Machine-learning estimates, not calculations

Fm-3m NiSi2(111) on R-3m RbTbSe2(0001) by estimated r2SCAN+rVV10 (remark: this method failed a lab check: work of separation) -> work of separation 0.3 J/m²
tetragonal WSi2(101) on tetragonal Ta3B2(111) by estimated r2SCAN+rVV10 -> work of separation 4.3 J/m²
vacancy-ordered double perovskite Cs2ZrCl6(100) on chalcopyrite AgAlTe2(110) by estimated r2SCAN+rVV10 -> work of separation 0.2 J/m²
Ti(0001)/Nb2O5(111) by estimated r2SCAN+rVV10 (remark: this method failed a lab check: a work of adhesion's change between two substrates) -> work of separation 3.8 J/m²
Fm-3m Al(111) on Cmc21 K2Se3(110) by estimated r2SCAN+rVV10 (remark: this method failed a lab check: work of separation) -> work of separation 0.9 J/m²
B1 LiF(100) on cubic CoAl2O4(100) by estimated r2SCAN+rVV10 -> work of separation 0.8 J/m²
Im-3m K(110) on R-3m As(0001) by estimated r2SCAN+rVV10 -> work of separation 0.7 J/m²
Fd-3m LuIr2(100) on R-3m LiRhO2(0001) by estimated r2SCAN+rVV10 (remark: this method failed a lab check: work of separation) -> work of separation 2.2 J/m²
cubic VH2(111) on B3 AlSb(111)B by estimated r2SCAN+rVV10 (remark: this method failed a lab check: work of separation) -> work of separation 0.9 J/m²
tetragonal Fe2B(001) on cubic SrTe(100) by estimated r2SCAN+rVV10 (remark: this method failed a lab check: work of separation) -> work of separation 1.3 J/m²
Pnma Ru4Si3(001) on P4/mmm FeNi(001) by estimated r2SCAN+rVV10 -> work of separation 4.3 J/m²
TiSi2(111) (Fddd) on body-centered tetragonal Pa(101) by estimated r2SCAN+rVV10 -> work of separation 3.5 J/m²
rhombohedral KPrTe2(10-14) on olivine-type BeAl2O4(010) by estimated r2SCAN+rVV10 -> work of separation 1.1 J/m²
Be(0001)/MoSi2(001) by estimated r2SCAN+rVV10 (remark: this method has passed no lab check, and failed one on pairs that react) -> work of separation 2.4 J/m²
Cu(001)/TiB(101) by estimated r2SCAN+rVV10 (remark: this method has passed no lab check, and failed one on pairs that react) -> work of separation 3.2 J/m²
hexagonal Ta5N6(0001) on NaCl-type InTe(111) by estimated r2SCAN+rVV10 -> work of separation 2.2 J/m²
rhombohedral Ni3S2(10-11) on cubic VH2(110) by estimated r2SCAN+rVV10 -> work of separation 2.2 J/m²
Pnma BaCl2(001) on P63mc BeO(0001)A by estimated r2SCAN+rVV10 -> work of separation 0.6 J/m²
3C-Ag(110) on α-Co2Si(100) by estimated r2SCAN+rVV10 -> work of separation 2.4 J/m²
Cd(0001)/RuO2(101) by estimated r2SCAN+rVV10 (remark: this method has passed no lab check, and failed one on pairs that react) -> work of separation 1.1 J/m²
orthorhombic PtGe2(110) on orthorhombic KO(010) by estimated r2SCAN+rVV10 (remark: this method failed a lab check: work of separation) -> work of separation 0.5 J/m²
tetragonal Ti3Ge(110) on orthorhombic InSbS3(001) by estimated r2SCAN+rVV10 (remark: this method failed a lab check: work of separation) -> work of separation 2.6 J/m²
orthorhombic CoGe2(111) on cubic YIr2(100) by estimated r2SCAN+rVV10 -> work of separation 3.5 J/m²
rhombohedral LiPb(11-20) on half-Heusler NdPdBi(110) by estimated r2SCAN+rVV10 (remark: this method failed a lab check: work of separation) -> work of separation 1.3 J/m²